Estimated by a model fitted to DFT

{"compound": "wurtzite ZnO", "system": "Be_Zn-Ge_Zn complex", "method": "ML-HSE06", "binding energy (positive if they attract) (Be_Zn(0) + Ge_Zn(+2) → Be_Zn–Ge_Zn(+2)) [eV]": 0.1}
{"compound": "beta-Ga2O3", "system": "Fe interstitial and Si occupying one O site side by side", "method": "ML-HSE06", "energy gain upon Si_O(+2) + Fe_i(+2) → Si_O–Fe_i(+4) [eV]": -0.29}
{"compound": "diamond cubic Si", "space_group": "Fd-3m", "system": "Ga on Si's site next to interstitial vanadium (V, which isn't a vacancy)", "method": "ML-estimated HSE06", "binding energy (positive if they attract) (Fermi level at the conduction band's bottom) [eV]": 0.5}
{"compound": "BAs", "space_group": "F-43m", "system": "diffusing Sb interstitials in the +1 charge state, zinc-blende", "method": "ML-estimated r2SCAN", "kinetic barrier to long-range diffusion [eV]": 1.67}
{"compound": "α-quartz SiO2", "system": "interstitial Cu as a nearest neighbour of Ca at a site normally held by Si", "method": "ML-estimated HSE06", "remark": "shallow levels aren't counted", "energy of the +2/+1 transition above the valence band top [eV]": 0.5}
{"compound": "cubic BN", "system": "Mo on B's site next to interstitial Fe", "method": "estimated HSE06", "remark": "shallow levels aren't counted", "thermodynamic 0/-1 level above the valence band [eV]": 4.88}
{"compound": "BeO", "space_group": "P63mc", "system": "C migration by the interstitial mechanism, wurtzite, charge 0", "method": "ML-HSE06", "long-range migration barrier [eV]": 2.02}
{"compound": "SnO2", "system": "W in interstitial configuration, q = +2, rutile", "method": "ML-HSE06", "kinetic barrier to long-range diffusion [eV]": 1.44}
{"compound": "2H-MoS2", "space_group": "P63/mmc", "system": "arsenic in place of one sulfur atom next to magnesium at a molybdenum site", "method": "ML-estimated HSE06", "defect-pair binding energy for As_S(0) + Mg_Mo(-1) → As_S–Mg_Mo(-1) [eV]": 0.88}
{"compound": "C-type Sc2O3", "system": "Mn_Sc substitutional defect as a nearest neighbour of an interstitial H atom", "method": "ML-HSE06", "remark": "shallow levels aren't counted", "+3/+2 level, VBM-referenced [eV]": 0.49}
{"compound": "c-In2O3", "system": "V_O-Co_i complex", "method": "estimated HSE06", "binding energy (positive if they attract) (v_O(+1) + Co_i(+1) → v_O–Co_i(+2)) [eV]": -0.04}
{"compound": "monoclinic ZrO2", "system": "In_Zr substitution beside gallium in place of one zirconium atom", "method": "surrogate HSE06", "remark": "shallow levels aren't counted", "transition level above valence band (+1/0) [eV]": 0.42}
{"compound": "4H-SiC", "system": "B on Si's site next to interstitial Cu", "method": "ML-predicted HSE06", "binding energy (positive if they attract) (Fermi level at the valence band's top) [eV]": 1.18}
{"compound": "monoclinic HfO2", "system": "one Ba atom in place of a host Hf atom and a single K interstitial side by side", "method": "estimated HSE06", "complex binding energy for total charge -1 [eV]": 0.78}
{"compound": "wurtzite AlN", "space_group": "P63mc", "system": "Fe on the Al site paired with a Zr atom occupying an Al site", "method": "ML-predicted HSE06", "stabilization energy of the pair in Fe_Al(0) + Zr_Al(+1) → Fe_Al–Zr_Al(+1) [eV]": 0.09}
{"compound": "HfZrO4", "space_group": "Pc", "system": "nearest-neighbor pair of Zn replacing a Hf atom and C replacing a Zr atom, an ordered alloy", "method": "ML-estimated HSE06", "binding energy of the pair in charge state -1 [eV]": 0.97}